{"formula": "amorphous Si40Zr31Al29 oxide", "xc": "ML-r2SCAN+rVV10", "remark": "a learned potential made the glass", "modulus of elasticity [GPa]": 98}
{"formula": "a-Zr64N30Ir6", "xc": "ML-r2SCAN", "remark": "a learned potential made the glass; the modulus is about 15% above a fully relaxed glass's", "modulus of elasticity [GPa]": 145}